triclinic C₂₀H₁₈F₄N₂ZnO₆ (P1̄, No. 2) by ML-r2SCAN+rVV10 -> electron effective mass 9.1 m₀
orthorhombic Ce₂Y₂ZnTeSe (Amm2, No. 38) by ML-r2SCAN+rVV10 -> predicted energy band gap 0.00 eV
monoclinic Ag₂CaSiTe₃S (Cm, No. 8), V_S by ML-HSE06 (remark: further charges may be stable) -> ε(0/-) − E_v 1.20 eV
a-SiO₂/a-HfO₂ heterostructure with a ternary oxide interlayer of 75 cation% Ce and 25 cation% Sr by ML-r2SCAN (remark: a learned potential made the glass; this method failed a lab check; the HfO2 is largely crystalline) -> threshold voltage shift ΔV_th -0.592 V
film of Mg₂Y on Si(110) by ML-r2SCAN with HSE06 band edges (remark: this method failed a lab check) -> n-type SBH 0.35 eV
monoclinic AgGaTeSe (111̄) (Cc, No. 9), from the bulk band edges by ML-r2SCAN+rVV10 -> valence band maximum below the vacuum level 5.29 eV
tetragonal Pd₂CuSSe₄ (110) (I4̄2m, No. 121) by ML-r2SCAN+rVV10 -> workfunction 5.45 eV
trigonal potassium hexafluoroplumbate (011̄2) (P3̄m1, No. 164) by ML-r2SCAN -> surface energy σ 0.21 J/m²
triclinic Mo₅Te₈ (101̄) (P1̄, No. 2) by ML-PBEsol -> workfunction 4.79 eV
rhombohedral MgHfN₂ (R3̄m, No. 166) by ML-HSE06 -> predicted energy band gap 2.21 eV
rhombohedral Bi₂PoSe₂ (0001) (R3̄m, No. 166) by ML-r2SCAN+rVV10 -> valence band maximum below the vacuum level 5.88 eV
amorphous Te₅₉As₂₃Sb₁₈ by ML-r2SCAN+D3 (remark: a learned potential made the glass) -> predicted E_g excluding tail states 0.95 eV